Approximate values from a learned model for materials that may not exist.

ML-r2SCAN meta-GGA run on GeO2 (100) surface [P42/mnm], from the bulk band edges finished: VBM depth below vacuum = 8.76 eV